Estimates, from a fitted model

# ML-estimated shear modulus [GPa]; ML-estimated Debye θ [kelvins]
MnGaCu2 = 42.7, 300
Co2GaSn = 63, 346
Na0.02Tl0.98 = 5.4, 79.3
AuP (space group P213) = 23.0, 184
Ti3SiSn2 = 67, 409
AlLa2Ca9 = 11.0, 218
Pd3NiSrO8 = 39.9, 338
CaAgF3 = 26.5, 326